# Predictions of a model fitted to DFT for known or invented materials

Compound & Symmetry & System & Method & Result \\
\hline
MgTi4N5 & Immm & (010) surface & an ML model of the study of adsorption in HSE06+D4 (starting from r2SCAN's structures) & HSE06+D4 adsorption energy of fluorine -1.76 eV \\
HfTaRu2 & Fm-3m & (111) surface & an ML model of the study of adsorption in HSE06+D4 (starting from r2SCAN's structures) & HSE06+D4 adsorption energy of hydrogen -1.05 eV \\
Y4AgTe3 (121) surface & P2/c, No. 13 & - & ML-RPBE & RPBE adsorption energy of H -0.47 eV \\
CaTi(BO3)2 (21-31) surface & R-3, No. 148 & - & ML-r2SCAN & F adsorption energy (r2SCAN) 1.08 eV \\